# ML estimates for possibly hypothetical materials

* monoclinic Zn2Mg6Sr3O11 (#12): ML-r²SCAN+rVV10 electron band mass 0.42 m_e
* CsIn2AsSe2 (P-4m2): ML-r²SCAN+rVV10 electron band mass 0.152 m_e
* tetragonal KFr4F5 (#87): ML-r2SCAN electron band mass 0.39 m_e
* NH4HS2O7 (P21/c): ML-r²SCAN+rVV10 electron band mass 0.59 m_e
* orthorhombic InPrSrS4 (#62): ML-r²SCAN+rVV10 electron band mass 0.60 m_e
* orthorhombic Fe3GaCa4Cs4F24 (#74): ML-r2SCAN electron band mass 39 m_e
* monoclinic CdZnTl2As2 (#5): ML-r²SCAN+rVV10 electron band mass 0.238 m_e
* orthorhombic RbCsAsGe2 (#69): ML-r²SCAN+rVV10 electron band mass 0.60 m_e